Estimates, from a fitted model

Columns: ML-estimated band gap [eV]; ML-estimated formation enthalpy [eV/at.]; ML-estimated bulk modulus [GPa]
Ni0.94Al0.06O = 3.89 -1.37 197
I-43d Ca0.2Cd0.8Ce2S4 = 2.20 -2.06 71
Cs3Hg12B2P11 = 1.24 -0.15 31.0
HfFeF6 = 3.85 -3.39 50
K2MgSnTe3Se = 1.53 -0.93 18.3
NdTeS0.9Se0.1 = 1.04 -1.74 66
CrSbF8 = 3.29 -2.52 21.9
Sr4Bi4I9BrO5 = 2.19 -1.58 26.7
Se4BrCl4F = 2.31 -0.47 11.4
Pr1.78Gd0.22FeCrO6 = 1.87 -2.97 174
Bi1.97B0.03S3 = 1.24 -0.30 36.9
CaKBiO3 = 3.03 -2.05 43.8
Li3AlS3 = 4.50 -1.52 39.4
Al0.7Ga0.3Sb = 1.33 -0.25 57
Cmce V2Cl2SeO10 = 2.54 -1.33 24.0
RbBrCl2 = 2.90 -1.22 9.9
LiGaS1.71O0.29 = 3.92 -1.36 53
Cs3Er6Hg2Ag9Te17 = 1.04 -0.86 31.5
Hg0.96Zn0.04BrCl = 3.39 -0.71 14.7
Ge0.22Sn0.78O2 = 3.82 -1.96 216
BaYC4N7 = 4.27 -0.58 59
Al0.83Ga0.17N = 5.39 -1.50 204
Al0.17Ga1.83O3 = 5.10 -2.35 186
Rb2NaEuCl6 = 3.05 -2.35 20.6
Cs2As = 0.51 -0.56 16.5
AsF2N = 4.97 -1.10 12.1
P6_3/mcm K3NdSi2O7 = 5.77 -2.99 71
RbHoTe2 = 2.38 -1.58 30.0
H8Cu3.12Mn2.88O3 = 2.54 -0.59 48.6
Cs1.88Rb0.12ZnGe3S8 = 3.30 -0.88 21.3
Ca2Sc0.75Tm0.25SbO6 = 3.97 -3.06 160
Ce0.94Nb0.06O2 = 3.22 -3.77 202